# Neural-network predictions for real and hypothetical materials (not simulated directly)

Q: What does ML-r²SCAN+U give for the (100) surface plane of BaMo$_{2}$O$_{2}$(P$_{2}$O$_{7}$)$_{2}$ (P2$_{1}$/c, no. 14) (from the bulk band edges)?
A: The ionization energy is 8.08 eV.

Q: What does ML-r²SCAN+rVV10 give for the (10-1) surface plane of NaYGeS$_{4}$ (P2$_{1}$, no. 4) (from the bulk band edges)?
A: The ionization energy is 5.98 eV.

Task: estimate the ML-HSE06 result for the (20-1) surface of CuAl2Sn2As5 (C2) (from the bulk band edges).
Answer: ionization energy 5.11 eV

Q: What does ML-r2SCAN give for the (100) surface plane of Al$_{2}$SnO$_{5}$ (Cmcm, no. 63) (from the bulk band edges)?
A: The ionization energy is 6.80 eV.